Surrogate-model predictions

formula & symmetry & case & theory & migration barrier [eV] \\
\hline
rutile GeO$_{2}$ & - & diffusion of interstitial P, 1+ charge state & estimated HSE06 & 1.51 \\
SiC & F-43m & Co migration by the vacancy mechanism, 3C, on C's site, paired with a vacancy of C, charge +3 & estimated r²SCAN & 6.16 \\
Si2N2O & Cmc21 & Pt migration by the interstitial mechanism, orthorhombic, charge +2 & estimated r²SCAN & 0.91 \\
Al2O3 & R-3c & Pt migration by the interstitial mechanism, corundum, charge +1 & estimated r²SCAN & 1.73 \\
Si & Fd-3m & Al migration by the interstitial mechanism, diamond-cubic, charge 0 & estimated r²SCAN & 1.33 \\
β-Si$_{3}$N$_{4}$ & - & diffusion of interstitial Br, 3+ charge state & surrogate r²SCAN & 0.57 \\
tetragonal ZrO$_{2}$ & - & diffusion of interstitial W, 1+ charge state & ML-r²SCAN & 1.95 \\
zincblende ZnTe & - & diffusion of interstitial Sb, 1+ charge state & estimated r²SCAN & 0.6 \\
C & Fd-3m & Nb migration by the vacancy mechanism, diamond-cubic, on C's site, paired with a vacancy of C, charge +1 & surrogate r²SCAN & 9.18 \\
ZrN & Fm-3m & Zn migration by the vacancy mechanism, rock-salt, on N's site, paired with a vacancy of N & ML-estimated r²SCAN & 3.64 \\
tetragonal SnO & - & diffusion of interstitial H, 1- charge state & ML-predicted r²SCAN & 0.56 \\
diamond-cubic Ge & - & migration of the $\mathrm{Re_{Ge}}$–$\mathrm{V_{Ge}}$ pair, 2- charge state & ML-predicted r²SCAN & 1.42 \\
hexagonal La$_{2}$O$_{3}$ & - & diffusion of interstitial Sc, 3+ charge state & ML-estimated HSE06 & 1.32 \\
ordered ferroelectric Hf$_{0.5}$Zr$_{0.5}$O$_{2}$ & - & diffusion of interstitial N, 5+ charge state & estimated r²SCAN & 1.17 \\
zincblende ZnS & - & diffusion of interstitial As, 1+ charge state & surrogate HSE06 & 0.78 \\
polar orthorhombic HfO$_{2}$ & - & diffusion of interstitial Co, 1+ charge state & ML-predicted r²SCAN & 1.99 \\
β-Ga$_{2}$O$_{3}$ & - & diffusion of interstitial Te, 2+ charge state & ML-estimated r²SCAN & 0.68 \\
zincblende GaP & - & diffusion of interstitial Be, 2+ charge state & surrogate r²SCAN & 0.73 \\
wurtzite BeO & - & migration of the $\mathrm{Hf_{Be}}$–$\mathrm{V_{Be}}$ pair, 2- charge state & ML-r²SCAN & 2.54 \\
bixbyite Y$_{2}$O$_{3}$ & - & diffusion of interstitial Ba, 2+ charge state & ML-r²SCAN & 1.82 \\
cuprite Cu$_{2}$O & - & diffusion of interstitial N, 3+ charge state & surrogate r²SCAN & 0.92 \\
zincblende InP & - & diffusion of interstitial Hf, 1+ charge state & ML-r²SCAN & 1.47 \\
AlAs & F-43m & Sn migration by the interstitial mechanism, zinc-blende, charge +2 & ML-r²SCAN & 1.36 \\
bixbyite In$_{2}$O$_{3}$ & - & diffusion of interstitial Ti, 2+ charge state & ML-estimated HSE06 & 1.51 \\
MoS2 & P63/mmc & W migration by the interstitial mechanism, bulk 2H, charge 0 & ML-r²SCAN & 1.5 \\
TiO2 & I41/amd & Ga migration by the interstitial mechanism, anatase, charge +1 & ML-predicted HSE06 & 0.91 \\
zincblende ZnSe & - & migration of the $\mathrm{P_{Se}}$–$\mathrm{V_{Se}}$ pair, 1+ charge state & surrogate HSE06 & 1.66 \\
rutile SnO$_{2}$ & - & diffusion of interstitial Ga, 1+ charge state & ML-r²SCAN & 0.45 \\
rhombohedral LiTaO$_{3}$ & - & diffusion of interstitial Lu, 3+ charge state & ML-predicted r²SCAN & 3.11 \\
NiSi & Pnma & Cd migration by the vacancy mechanism, orthorhombic, on Si's site, paired with a vacancy of Si & ML-predicted r²SCAN & 1.93 \\
bulk 2H-WS$_{2}$ & - & diffusion of interstitial As, 1+ charge state & ML-predicted HSE06 & 1.18 \\
orthorhombic YF$_{3}$ & - & migration of the $\mathrm{N_{F}}$–$\mathrm{V_{F}}$ pair, 3- charge state & ML-estimated r²SCAN & 2.02 \\